Task: estimate the ML-r²SCAN+rVV10 result for AsTeO<sub>4</sub>Br in Pnma, #62.
Answer: mean electron effective mass 1.02 m_e

Task: estimate the ML-r²SCAN+rVV10 result for Os3H8NaO6P in P21/c.
Answer: mean electron effective mass 1.62 m_e

Task: estimate the ML-r²SCAN+U result for CeCrFe<sub>3</sub>O<sub>7</sub> in P2<sub>1</sub>/c, #14.
Answer: mean electron effective mass 14.4 m_e

Task: estimate the ML-r²SCAN+rVV10 result for Rb<sub>2</sub>SrZn<sub>2</sub>Se<sub>4</sub> in Cmcm, #63.
Answer: mean electron effective mass 0.251 m_e

Q: What does ML-r²SCAN+U give for Na<sub>3</sub>CrO<sub>4</sub> in C2, #5?
A: The mean electron effective mass is 16.0 m_e.

Task: estimate the ML-r²SCAN+U result for KCrFeS<sub>2</sub>O<sub>10</sub> in R-3, #148.
Answer: mean electron effective mass 17.0 m_e

Task: estimate the ML-r²SCAN result for Ca<sub>2</sub>HfZn<sub>3</sub>TeO<sub>10</sub> in P-62m, #189.
Answer: mean electron effective mass 0.43 m_e

Q: What does ML-r²SCAN give for SrLa<sub>3</sub>MgScO<sub>8</sub> in Amm2, #38?
A: The mean electron effective mass is 0.78 m_e.

Task: estimate the ML-r²SCAN, over all directions result for InPaSe<sub>3</sub> in Cmcm, #63.
Answer: mean electron effective mass 11.8 m_e

Task: estimate the ML-r²SCAN result for RbSc<sub>5</sub>Se<sub>8</sub> in C2/m, #12.
Answer: mean electron effective mass 0.96 m_e

Q: What does ML-r²SCAN+rVV10 give for TlBiBr4 in Pmmm?
A: The mean electron effective mass is 0.50 m_e.

Q: What does ML-r²SCAN give for PrSi<sub>2</sub>P<sub>6</sub> in P2<sub>1</sub>2<sub>1</sub>2<sub>1</sub>, #19?
A: The mean electron effective mass is 0.87 m_e.